About these data: all values are estimated by a machine-learned model of the named method and are neither calculated nor measured. Some random noise has been added.

The ML-predicted r²SCAN+rVV10 relaxed separation work (lower of the values for leaving the impurity on the film or on the substrate) for the In(101)/ScB2(10-11) stack with 10.7 atoms of chlorine per square nanometre between the layers (remark: this method has passed no lab check, and failed one on pairs that react) is 0.6 J m-2.
Our ML-predicted r2SCAN estimate of the work of separation (relaxed separated slabs minus the joined interface, per unit area, with the impurity on its preferred side) for Ti(0001) deposited over carbon impurities at 4.0e14 cm⁻² on ScN(001) (remark: not checked against measurements) is 3.1 J m-2.
In ML-predicted r²SCAN+rVV10, the work of separation (relaxed, with the impurity staying on whichever surface gives the lower energy) associated with the interface between Cd(0001) and CaO(110) containing 5.3 atoms of sulfur per square nanometre (remark: this method failed a lab check: a work of adhesion's change between two substrates) is about 1.2 J m-2.
The ML-predicted r2SCAN number for the relaxed work of separation of Ce(001) bonded to Ta2C(01-11) with manganese at an areal density of 4.8 nm^-2 in between (remark: not checked against measurements) is 3.4 J m-2.
The ML-predicted r²SCAN+rVV10 functional places the relaxed interfacial work of separation for the Ag(111)/Ni2B(112) boundary decorated with nitrogen at 2.8 atoms per nm² (remark: this method has passed no lab check, and failed one on pairs that react) at 2.1 J m-2.
Result for the interface between Al(001) and B-terminated AlB2(0001) containing a sheet density of 5.4e14 fluorine atoms per cm² (remark: not checked against measurements), ML-predicted r2SCAN level, work of separation after relaxation: 1.4 J m-2.
Checked the ML-predicted r²SCAN+rVV10 relaxed separation work for Ti-terminated Ti2AlC(0001) coated with Ca(111), with 12.4 carbon atoms per square nanometre at the boundary (remark: this method has passed no lab check, and failed one on pairs that react) and got about 3.37 J m-2.
In the case of Os(0001) on CaF2(111) with chromium at 6.7 atoms per nm² where the two meet (remark: not checked against measurements), the relaxed film-substrate work of separation from ML-predicted r2SCAN is about 1.16 J m-2.
Applied to Al-terminated V2AlC(0001) covered first with hydrogen at a coverage of 1/3 ML and then with TiAl(101) (remark: not checked against measurements), ML-predicted r2SCAN gives the work of separation as 1.77 J m-2.
This section concerns the Mo(110)-on-LaOCl(001) interface carrying boron impurities at 9.5e14 cm⁻² (remark: this method failed a lab check: a work of adhesion's change between two substrates), whose work of separation after relaxation in ML-predicted r²SCAN+rVV10 is about 0.4 J m-2.
The ML-predicted r²SCAN+rVV10 relaxed work of separation for an overlayer of Co(0001) on VB(111) with nitrogen at an areal density of 14.3 nm^-2 at the buried interface (remark: this method has passed no lab check, and failed one on pairs that react) is 2.6 J m-2.
Checked the ML-predicted r²SCAN+rVV10 work of separation after relaxation for Pd(001) on W2C(111) with 5.1e14 atoms/cm² of chlorine between them (remark: this method has passed no lab check, and failed one on pairs that react) and got 1.1 J m-2.
The entry for the Cr(110)/Ta-terminated tungsten carbide-type TaN(0001) boundary decorated with a sheet density of 1.0e15 silicon atoms per cm² (remark: not checked against measurements) records the ML-predicted r2SCAN film-substrate work of separation (including relaxation, with the impurity remaining on the surface where it is more stable) as about 4.04 J m-2.
For the separation energy per unit area (after relaxation, impurity kept on the side that minimizes the energy) for MoB2(10-14) covered first with oxygen at a dose of 4.3e14 cm^-2 and then with AgMg(110) (remark: this method has passed no lab check, and failed one on pairs that react), the ML-predicted r²SCAN+rVV10 value is about 1.9 J m-2.
Result for Rh(001) deposited over boron impurities at 5.6e14 cm⁻² on La2O3(0001) (remark: not checked against measurements), ML-predicted r2SCAN level, relaxed interfacial work of separation: 1.6 J m-2.
For reference, the ML-predicted r²SCAN+rVV10 relaxed work of separation for the Ti(0001)/TeO2(101) stack with 3.5 atoms of titanium per square nanometre between the layers (remark: this method failed a lab check: a work of adhesion's change between two substrates) is 4.6 J m-2.
The ML-predicted r²SCAN+rVV10 number for the relaxed film-substrate work of separation of TiAl(101)/Hf-terminated SrHfO3(101) with 6.8 atoms of zirconium per square nanometre between film and substrate (remark: this method failed a lab check: a work of adhesion's change between two substrates) is 2.4 J m-2.
